At the ML-DFT (r2SCAN) level, Ta6IrGa3 (Amm2) shows a predicted band gap of 0.0 eV.

At the ML-r2SCAN+rVV10 level, Rb2UCu2Pd2Se7 (C2/m) shows a predicted band gap of 0.0 eV.